Machine-learning estimates for materials that may not exist

ML-DFT (r2SCAN) predicts that ZrHfPdZn [F-43m] has an imaginary part of the dielectric constant due to interband transitions at 0.5 eV of 84.
ML-DFT (r2SCAN) predicts that CsCoH3 [P63/mmc, no. 194] has a g(EF) of 0.083 per eV per atom.
ML-DFT (r2SCAN) gives Rh5Pd [P-62m, no. 189] an rms band velocity at the Fermi level of 3.71 ×10⁵ m/s.
ML-DFT (r2SCAN) gives Zr2Cr4ZnAl [I4/mmm, no. 139] a cohesive energy per atom of 3.92 eV/atom.
ML-r2SCAN+rVV10 predicts that CsCa4Hg2TlN16 [P-3m1] has a Young's modulus E of 51 GPa.
ML-DFT (r2SCAN) gives Ca2YIn3Ga4 [P-4m2, no. 115] a mean ε2 over 800–2500 nm (interband only, no Drude term) of 31.0.
ML-DFT (r2SCAN) gives TiNb4S4 [R-3m, no. 166] an imaginary part of the dielectric constant due to interband transitions at 5 eV of 7.97.
ML-r2SCAN+U predicts that Ba2Ca2MnFe3O12 [Pm, no. 6] has a g(EF) of 0.132 per eV per atom.
ML-r2SCAN shifted to the HSE06 gap gives Lu2GeTaN5 [Cmc21, no. 36] a refractive index nc at 589 nm of 2.95.
ML-DFT (r2SCAN) gives TiPd14Sn [P4/mmm, no. 123] an imaginary part of the dielectric constant due to interband transitions at 0.5 eV of 109.
ML-DFT (r2SCAN) gives TaBeSi [P63/mmc, no. 194] a luminous transmittance T_lum for a 10 nm thin film of 25.2 %.
ML-DFT (r2SCAN) predicts that CoAuTe4 [C2/m, no. 12] has a ρλ along the most favorable axis of 16.7 ×10⁻¹⁶ Ω m².
ML-DFT (r2SCAN) gives the (01-12) CaAt3 surface [R-3m, no. 166] a half the trace of the surface stress tensor (tensile positive) of 0.14 N/m.
ML-DFT (r2SCAN) gives LiLuSn [P-6m2, no. 187] an optical reflectivity R at 550 nm of 51.4 %.
ML-r2SCAN+rVV10 predicts that NbFePdGe [P21/m] has a magnetic moment of 0.000 μ_B/atom.
ML-DFT (r2SCAN) gives ZnBe3Te4 [P3m1, no. 156] a maximum shear piezoelectric response d_shear of 4.5 pC/N.